# Predictions of a model fitted to DFT for real and hypothetical materials (not calculations)

Ta₂B/ZnO(0001̄) metal-semiconductor junction by ML-r2SCAN with HSE06 band edges (remark: this method failed a lab check) -> electron barrier 0.08 eV
ScB12 on 6H-SiC(0001) by ML-r2SCAN with HSE06 band edges (remark: this method failed a lab check) -> electron barrier 0.81 eV
Tm on AlGaN2(10-10) by ML-r2SCAN with HSE06 band edges (remark: this method failed a lab check; 4f levels left out) -> electron barrier 1.52 eV
LaGe/GaN(0001̄) metal-semiconductor junction by ML-r2SCAN with HSE06 band edges (remark: this method failed a lab check) -> electron barrier 1.09 eV
AgZn on AlGaN2(10-10) by ML-r2SCAN with HSE06 band edges (remark: this method failed a lab check) -> electron barrier 2.05 eV
Mg₃La/Si(001) metal-semiconductor junction by ML-r2SCAN with HSE06 band edges (remark: this method failed a lab check) -> electron barrier 0.16 eV
Hf₃Rh₅/Si(001) metal-semiconductor junction, with segregated P by ML-r2SCAN with HSE06 band edges (remark: this method failed a lab check) -> electron barrier 0.48 eV
LaSn₃/ZnSe(110) metal-semiconductor junction by ML-r2SCAN with HSE06 band edges (remark: this method failed a lab check) -> electron barrier 0.74 eV